Estimates from a network trained on simulations for real and hypothetical materials (not calculations).

Q: What does ML-r2SCAN+rVV10 give for MgGa₂(NH₂)₈ (space group Pc)?
A: The hole density of states mass is 7.0 m_e.

Task: estimate the ML-r2SCAN+U result for K2Zr(NO3)4 (space group Cc).
Answer: hole density of states mass 13.0 m_e

Q: What does ML-r2SCAN+rVV10 give for Be₃Zn₂Te₆Se₂ (space group R-3)?
A: The hole density of states mass is 1.13 m_e.

Q: What does ML-r2SCAN+rVV10 give for C₁₄H₁₀Cu₂Bi₆ (space group P2₁/c)?
A: The hole density of states mass is 2.26 m_e.

Task: estimate the ML-r2SCAN+U result for Tl₃Ni₂CoF₉ (space group P-3m1).
Answer: hole density of states mass 9.6 m_e

Q: What does ML-r2SCAN+rVV10 give for Rb2CeYSe4 (space group P-3m1)?
A: The hole density of states mass is 23.8 m_e.

Q: What does ML-DFT-r2SCAN give for Pd₂SiO₆ (space group Pnnm)?
A: The hole density of states mass is 5.6 m_e.

Task: estimate the ML-r2SCAN+rVV10 result for Tl3PaSn2S6 (space group C2/m).
Answer: hole density of states mass 1.70 m_e

Task: estimate the ML-DFT-r2SCAN result for LiIn(SeO4)2 (space group R-3).
Answer: hole density of states mass 9.1 m_e

Q: What does ML-DFT-r2SCAN give for Li₅La₂Cu₂B₃IrO₁₅ (space group P-1)?
A: The hole density of states mass is 5.6 m_e.

Q: What does ML-r2SCAN+U give for SrBiCrSnO₆ (space group Pc)?
A: The hole density of states mass is 4.9 m_e.

Task: estimate the ML-r2SCAN+rVV10 result for C30H36Gd2O4 (space group P-1).
Answer: hole density of states mass 7.7 m_e